Estimated by a model fitted to DFT

Formula & Functional & Remark & Work of interfacial separation [J/m²] \\
\hline
gadolinium antimonide (100) (Fm$\bar{3}$m) deposited on barium stannate (110) (Pm$\bar{3}$m) & ML-predicted r²SCAN+rVV10 & this method failed a lab check: work of separation & 1.74 \\